{"formula": "amorphous In-Ga-Zr-O (cation ratio In:Ga:Zr = 41:39:20)", "xc": "ML-r²SCAN", "remark": "a learned potential made the glass", "static dielectric constant": 15.8}
{"formula": "ZnV2O4", "sg": "Fd-3m", "case": "neutral O vacancy, O-rich", "xc": "ML-r²SCAN", "formation energy [eV]": 5.41}
{"formula": "amorphous aluminum-iron-boron (69 at.% Al, 22 at.% Fe and 9 at.% B)", "xc": "ML-r²SCAN", "remark": "a learned potential made the glass", "density [g/cm³]": 3.90}
{"formula": "junction between AlAs1−xPx (x = 0.125) and InxAl1−xP (x = 0.5) (substrate: GaAs(001))", "xc": "ML-HSE06+SOC", "remark": "this method failed a lab check", "hole barrier from the first layer into the second [eV]": 0.17}
{"formula": "R-3m RbErO2(10-14) on Cmcm NaAlF4(010)", "xc": "ML-r2SCAN+rVV10 with HSE06 band edges", "remark": "4f levels left out", "valence offset (film less substrate) [eV]": 4.76}
{"formula": "amorphous Y64Co24Lu12", "xc": "ML-r²SCAN", "remark": "a learned potential made the glass", "density [g/cm³]": 5.88}
{"formula": "Sn5Te4", "sg": "R-3m", "xc": "ML-HSE", "estimated band gap [eV]": 0.00}
{"formula": "SnCaF4", "sg": "P4/nmm, no. 129", "case": "F vacancy", "xc": "ML-HSE", "remark": "further charges may be stable", "transition level above valence band (+1/0) [eV]": 3.50}
{"formula": "URbOBr4", "sg": "C2/m, no. 12", "case": "(3 1 0)-oriented surface", "xc": "ML-r²SCAN", "surface energy [J/m²]": 0.09}
{"formula": "cadmium fluoride (110) grown on tungsten disulfide (0001)", "xc": "ML-r2SCAN+rVV10 with HSE06 band edges", "valence offset (film less substrate) [eV]": -3.21}
{"formula": "SnAl2Se", "sg": "Pna21, no. 33", "case": "(1 0 0)-oriented surface", "xc": "ML-r²SCAN", "ionization energy [eV]": 4.91}
{"formula": "MgHfCoRh", "sg": "P312", "xc": "ML-r²SCAN", "bulk modulus [GPa]": 132}
{"formula": "ZrMg2S3", "sg": "P-3m1, no. 164", "xc": "ML-r2SCAN+rVV10", "plasma frequency [eV]": 2.95}
{"formula": "amorphous Ga17Te70Se13", "xc": "ML-r2SCAN+rVV10", "remark": "a learned potential made the glass", "density [g/cm³]": 5.43}
{"formula": "gallium arsenide with a Sc0.7Si0.3ON0.43 overlayer", "xc": "ML-r2SCAN with hybrid band edges", "remark": "a learned potential made the glass; this method failed a lab check", "electron barrier [eV]": 1.96}
{"formula": "ReB2 on 6H-SiC(0001)", "xc": "ML-r2SCAN with HSE06 band edges", "remark": "this method failed a lab check", "electron barrier [eV]": 0.32}
{"formula": "RbNa2Ga2As3O9", "sg": "P2/c, no. 13", "xc": "ML-r²SCAN", "remark": "without LO-TO splitting", "highest zone-center phonon [cm⁻¹]": 877}
{"formula": "Zn2PtSn", "sg": "Amm2", "xc": "ML-r²SCAN", "shear modulus [GPa]": 29.9}
{"formula": "MoS3", "sg": "C2/m", "case": "(001) surface", "xc": "ML-r2SCAN+rVV10", "surface energy [J/m²]": 0.17}
{"formula": "CrTa3P6O24", "sg": "R3, no. 146", "xc": "ML-r²SCAN", "formation energy [eV per atom]": -2.70}
{"formula": "ruthenium aluminide (110) bonded to monazite-structured lanthanum phosphate (010)", "xc": "ML-r2SCAN+rVV10", "remark": "this method failed a lab check", "work of separation [J/m²]": 0.69}
{"formula": "Na6InAs3", "sg": "P21/c", "xc": "ML-r2SCAN+rVV10", "bulk modulus [GPa]": 28.7}
{"formula": "bilayer Ta3GeTe6", "xc": "ML-r2SCAN+rVV10", "remark": "this method failed a lab check", "work of separation [J/m²]": 0.364}
{"formula": "Pm-3m CoAl(100) on P63/mmc YSF(10-10), fit 2", "xc": "ML-r2SCAN+rVV10", "remark": "this method failed a lab check", "work of separation [J/m²]": 1.55}
{"formula": "SrMgTaNbAl", "sg": "Cmc21", "xc": "ML-r²SCAN", "estimated band gap [eV]": 0.00}
{"formula": "amorphous Si-Al-Mg-O (cation ratio Si:Al:Mg = 50:35:15)", "xc": "ML-r2SCAN+rVV10", "remark": "a learned potential made the glass", "Young's modulus [GPa]": 92}
{"formula": "Mg2TiN", "sg": "Immm", "xc": "ML-GGA-PBEsol", "bulk modulus [GPa]": 77}
{"formula": "Hf2RuZn", "sg": "P4/mmm", "xc": "ML-r²SCAN", "shear modulus [GPa]": 78}
{"formula": "LaTb2Se4", "sg": "I-42d", "case": "(110) surface", "xc": "ML-r2SCAN+rVV10", "work function [eV]": 3.23}
{"formula": "copper containing dissolved iodine at 400 kelvin", "xc": "ML-r²SCAN", "free energy of segregation to grain boundaries [eV]": -1.32}
{"formula": "GaPtTi2", "sg": "P4/mmm, no. 123", "xc": "ML-r²SCAN", "formation energy [eV per atom]": -0.74}
{"formula": "Fe3InO6", "sg": "Cc, no. 9", "xc": "ML-r2SCANh", "electronic permittivity": 5.38}